Machine-learning estimates, not calculations

Sc migration by the interstitial mechanism in GaN (P63mc) (wurtzite, charge +1) was studied in ML-estimated r2SCAN, where its migration barrier equals 1.78 eV.
Within surrogate HSE06, interstitial Cl neighboring interstitial H in θ-Al₂O₃ (C2/m) (remark: shallow levels aren't counted) is found to have a (2+/+) thermodynamic transition level above the valence band edge of 1.79 eV.
Within ML-estimated HSE06, Te on a lattice site neighboring interstitial F in diamond-cubic Ge (Fd-3m) is found to have a pairing energy (Fermi level at the valence band maximum, positive = bound) of 0.55 eV.
W migration by the interstitial mechanism in Si2N2O (Cmc21) (orthorhombic, charge 0) was studied in ML-predicted r2SCAN, where its migration barrier equals 1.11 eV.
Within ML-predicted HSE06, a Ga atom occupying a Si lattice site neighboring an In atom occupying a Si lattice site in 4H-SiC (remark: shallow levels aren't counted) is found to have a (-/2-) thermodynamic transition level above the valence band edge of 1 eV.
Si on Hf's site next to interstitial Hf in monoclinic HfO2 (P21/c) was studied in estimated HSE06 (remark: shallow levels aren't counted), where its (3+/2+) thermodynamic transition level below the conduction band edge equals 2.35 eV.
An Ag atom occupying a Hf lattice site neighboring a Ta atom occupying a Zr lattice site in HfZrO₄ (Pc) (ordered arrangement of the alloy atoms) was studied in ML-estimated HSE06, where its pairing energy (neutral defects, positive = bound) equals 4.23 eV.
Within ML-HSE06, Be on Si's site next to Sb on Si's site in zinc-blende SiGe (F-43m) (an ordered alloy) is found to have a pairing energy (Fermi level at the conduction band minimum, positive = bound) of 0.61 eV.
Within ML-predicted HSE06, S migration by the vacancy mechanism in Y3Al5O12 (Ia-3d) (garnet, on O's site, paired with a vacancy of O, charge 0) is found to have a migration barrier of 3.78 eV.
N diffusing interstitially in bixbyite Sc₂O₃ (charge state +1) was studied in estimated r2SCAN, where its migration barrier equals 1.49 eV.
Within ML-estimated HSE06, a Sb atom occupying an Al lattice site neighboring interstitial N in wurtzite AlN (P6₃mc) is found to have a pairing energy (Sb_Al²⁺ + Nᵢ⁺ -> (Sb_Al–Nᵢ)³⁺, positive = bound) of -1.67 eV.
Lu on In's site next to interstitial O in zinc-blende InP (F-43m) was studied in surrogate HSE06, where its pairing energy (Lu_In⁰ + Oᵢ⁰ -> (Lu_In–Oᵢ)⁰, positive = bound) equals 0.34 eV.
Within ML-estimated HSE06, interstitial Mn neighboring interstitial vanadium in diamond cubic Si is found to have a pairing energy (Fermi level at the valence band maximum, positive = bound) of -0.2 eV.
Within ML-HSE06, a Mo atom occupying a Zr lattice site neighboring interstitial Mn in monoclinic ZrO₂ (P2₁/c) is found to have a pairing energy (neutral defects, positive = bound) of 0.48 eV.
Within estimated HSE06, C on N's site next to Re on B's site in h-BN (P63/mmc) (remark: shallow levels aren't counted) is found to have a (+/0) thermodynamic transition level below the conduction band edge of 2.18 eV.
An I atom occupying an O lattice site neighboring a Mg atom occupying a Si lattice site in low quartz (SiO₂) was studied in ML-estimated HSE06, where its pairing energy (I_O⁺ + Mg_Si⁰ -> (I_O–Mg_Si)⁺, positive = bound) equals 4.54 eV.
Cl diffusing interstitially in bixbyite Y₂O₃ (charge state +1) was studied in estimated r2SCAN, where its migration barrier equals 1.58 eV.
Ga diffusing interstitially in bixbyite In₂O₃ (charge state +1) was studied in surrogate r2SCAN, where its migration barrier equals 1.09 eV.
Within ML-HSE06, Au on C's site next to Pd on C's site in C (Fd-3m) (remark: shallow levels aren't counted) is found to have a (+/0) thermodynamic transition level above the valence band edge of 1.25 eV.
Na on Zn's site next to Y on Zn's site in wurtzite ZnO (P63mc) was studied in estimated HSE06, where its pairing energy (Na_Zn⁻ + Y_Zn⁺ -> (Na_Zn–Y_Zn)⁰, positive = bound) equals 0.5 eV.
A Ca atom occupying a B lattice site neighboring an As vacancy in cubic BAs (F-43m) was studied in estimated HSE06, where its pairing energy (Fermi level at the valence band maximum, positive = bound) equals 2.44 eV.
Nb migration by the vacancy mechanism in GeO2 (P42/mnm) (rutile, on Ge's site, paired with a vacancy of Ge, charge -3) was studied in surrogate HSE06, where its migration barrier equals 3.33 eV.
Within ML-estimated HSE06, a Sb atom occupying a W lattice site neighboring a W vacancy in 2H-WS₂ is found to have a pairing energy (Sb_W⁻ + V_W⁰ + h⁺ -> (Sb_W–V_W)⁰, positive = bound) of 0.49 eV.
Mn on In's site next to Ti on Zn's site in InGaZnO4 (P2/m) (an ordered alloy) was studied in surrogate HSE06 (remark: shallow levels aren't counted), where its (3+/2+) thermodynamic transition level above the valence band edge equals 0.28 eV.